Task: estimate the ML-HSE06 result for the cubic HfV2O7 (1 0 0) surface in Pa-3 (from the bulk band edges).
Answer: valence band maximum below the vacuum level 10.15 eV

Task: estimate the ML-r²SCAN result for NaUVO6 in P21/c.
Answer: electron effective mass 19.2 m₀

Task: estimate the ML-r²SCAN+U result for tetragonal RbK2Ni2F7 in I4/mmm (at T = 300 K).
Answer: isotope-pure lattice thermal conductivity (LTC) 2.59 W/m·K

Q: What does ML-r²SCAN with hybrid band edges give for the interface between Nd0.6Sc0.4O1.5 and ML tungsten diselenide (remark: a learned potential made the glass; this method failed a lab check; 4f levels left out)?
A: The CBO (insulator relative to the semiconductor) is 2.81 eV.

Task: estimate the ML-r²SCAN+rVV10 result for triclinic KH2S3 in P1.
Answer: E_f -0.47 eV/atom

Q: What does ML-r²SCAN give for monoclinic Sr6Pb12(OH)4S15Br2 in Cm (at T = 300 K)?
A: The isotope-pure lattice thermal conductivity (LTC) is 0.71 W/m·K.

Q: What does ML-r²SCAN give for melt-quenched amorphous 36Al2O3-52.9SiO2-11Sc2O3 (mol%) (remark: a learned potential made the glass)?
A: The estimated band gap including tail states is 4.31 eV.

Q: What does ML-r²SCAN give for tetragonal PdGe2O6 in P4_2/mnm?
A: The estimated energy gap is 1.13 eV.

Q: What does ML-r²SCAN+rVV10 with HSE06 band edges give for Ti9Se2 (010) [Pbam]/gadolinium indate (10-10) [P6_3cm] (remark: this method failed a lab check; 4f levels left out)?
A: The Ec − EF at the interface is 0.20 eV.

Task: estimate the ML-r²SCAN result for the (001) surface of RaAu in Cmcm.
Answer: specific surface energy 0.45 J/m2

Task: estimate the ML-r²SCAN+U result for Sr2ZnO3 in Imm2 (at 300 K).
Answer: isotope-pure lattice thermal conductivity (LTC) 5.6 W/m·K

Task: estimate the ML-r²SCAN+rVV10 with HSE06 band edges result for O_Te in monoclinic CuCdAlTe3 in Cm (in the growth limit that most favours this defect) (remark: further charges may be stable).
Answer: formation energy (EF = Eg/2) 2.67 eV

Q: What does ML-r²SCAN give for VPt2Hg in P4/mmm?
A: The ωp is 4.38 eV.

Task: estimate the ML-r²SCAN with HSE06 band edges result for TiSe on InGaP2(001) (remark: this method failed a lab check).
Answer: Ec − EF at the interface 0.92 eV

Q: What does ML-r²SCAN give for tetragonal Sc12Al3Co8Cu2Rh in P4/mmm?
A: The G-modulus is 63 GPa.

Q: What does ML-r²SCAN with HSE06 band edges give for Si_As in orthorhombic Ca5In2As6 in Pbam (in the growth limit that most favours this defect) (remark: further charges may be stable)?
A: The formation energy (EF = Eg/2) is 1.20 eV.